ML estimates for materials that may not exist (not calculations):

We ran ML-HSE06+SOC on the In<sub>0.1875</sub>Al<sub>0.25</sub>Ga<sub>0.5625</sub>As/AlAsP (P content 50%) heterojunction, strained to GaAs (110) (remark: this method failed a lab check) and found that its VBM of the first layer relative to the second layer is 0.7 eV.
When the In<sub>0.1875</sub>Al<sub>0.5</sub>Ga<sub>0.3125</sub>N/InAlN (In content 37.5%) heterojunction, strained to GaN (0001) is calculated with ML-HSE06+SOC (remark: this method failed a lab check), the VBM of the first layer relative to the second layer is -0.2 eV.